Surrogate-model predictions

[estimated r2SCAN+rVV10] SrCaGe(001)/ZnO2H2(010) interface: work of separation = 1.93 J/m²
[estimated r2SCAN+rVV10] Nb(100)/PaIr3(100) interface: work of separation = 5.62 J/m²
[estimated r2SCAN+rVV10] YAlO3(110)/cubic ZnS(110) interface: work of separation = 0.84 J/m²
[estimated r2SCAN+rVV10] Ir2Si(010)/Nb2GaC(0001) interface: work of separation = 5.83 J/m²
[estimated r2SCAN+rVV10] P63/mmc Nb2GaC(0001) on P63mc CuI(10-10) (remark: this method failed a lab check: work of separation): work of separation = 2.2 J/m²
[estimated r2SCAN+rVV10] LaCd(100)/NbRh3(111) interface: work of separation = 3.48 J/m²
[estimated r2SCAN+rVV10] C2/m Pt3Si(10-1) on Pm-3m TmMg(100): work of separation = 4.37 J/m²
[estimated r2SCAN+rVV10] perovskite CaSnO3(001)/tetragonal BaTiO3(110) interface: work of separation = 2.85 J/m²
[estimated r2SCAN+rVV10] Na2Se(111)/TlInSe2(100) interface: work of separation = 0.23 J/m²
[estimated r2SCAN+rVV10] Ta2C(10-10)/NdCd(110) interface: work of separation = 3.16 J/m²
[estimated r2SCAN+rVV10] As(0001)/Pt3Si(11-1) interface: work of separation = 1.48 J/m²
[estimated r2SCAN+rVV10] CaAg(010)/Li3Sb(111) interface (remark: this method failed a lab check: work of separation): work of separation = 0.92 J/m²